Values estimated by a neural network for real and hypothetical materials.

We ran ML-r2SCAN on Sn9Ag2Ac3Sr (P-3m1) and found that its shear modulus is 22.2 GPa.
When NiSb(10-10) (P63/mmc) grown on NiSb(10-11) (P63/mmc) is calculated with ML-r2SCAN+rVV10 (remark: this method failed a lab check), the work of separation is 1.84 J/m².
We ran ML-HSE06 + spin-orbit coupling on the InAlP (In content 37.5%)/AlAs0.3125P0.625Sb0.0625 interface on a (001) GaP0.9375Sb0.0625 substrate (remark: this method failed a lab check) and found that its electron barrier from the first layer into the second is -0.14 eV.
We ran an ML model of a learned potential on a-As25Sb11Se45S19 and found that its density is 4.16 g/cm³.
When a (103) slab of Ga2Mn3 (I4/mmm) is calculated with ML-r2SCAN, the surface energy is 1.36 J/m2.
When the NaSbO3/LaGaO3 interface on a (001) SrZrO3 substrate is calculated with an ML model of a dielectric-dependent hybrid + spin-orbit coupling (remark: this method failed a lab check), the hole barrier from the first layer into the second is -0.36 eV.
We ran ML-r2SCAN+rVV10 with HSE06 band edges on R-3m LiPb(11-20) on F-43m AlAs(100) (remark: this method failed a lab check) and found that its electron barrier is 0.85 eV.
We ran ML-r2SCAN on As solute in W at 450 K and found that its free energy of segregation to grain boundaries is -1.90 eV.
We ran ML-r2SCAN+rVV10 on a (111) slab of Os3MnB (Pm-3m) and found that its work function is 5.33 eV.
When In3Mg2Lu3Si4O16 (R-3m) is calculated with ML-HSE06, the electronic permittivity is 3.74.
When the interface between a-Si0.8Tm0.2O1.9 and GaN is calculated with ML-r2SCAN with hybrid band edges (remark: a learned potential made the glass; this method failed a lab check; 4f levels left out), the electron barrier is 3.56 eV.
When CuAg3Rb4Te2S2 (P-4m2) is calculated with ML-rev-vdW-DF2, the predicted band gap is 0.48 eV.
We ran ML-r2SCAN with HSE06 band edges on a substitutional lithium impurity at the cadmium site (Li(Cd)) in Cd2Na14O9 (P-3) (remark: further charges may be stable) and found that its transition level above valence band (0/-1) is 1.65 eV.
When a substitutional chromium impurity at the yttrium site (Cr(Y)) in LuYB2O6 (I222) (Δμ at the growth limit of lowest defect ΔH_f) is calculated with ML-r2SCAN with HSE06 band edges (remark: further charges may be stable), the formation energy with Fermi level in mid gap is 1.62 eV.
When 1L InSe supported on Ni(100) is calculated with ML-r2SCAN+rVV10, the unrelaxed work of separation is 1.88 J/m².
We ran ML-r2SCAN+rVV10 with HSE06 band edges on Pd(111) bonded to NaTaO3(001) and found that its electron barrier is 0.81 eV.